Calculated results with some random noise added

approximate HSE06 predicts that Hf on Al's site next to a vacancy of Al in wurtzite AlN (P63mc) has a (0/-) CTL below the CBM of 4.05 eV.
approximate HSE06 predicts that an Al–F defect pair (Al_Si–F_O) in hafnium(IV) silicate (I4_1/amd) has a (+/0) CTL below the CBM of 6.72 eV.
approximate HSE06 gives substitutional Pd (Pd_Si) in elemental silicon a (0/-) CTL below the CBM of -0.05 eV.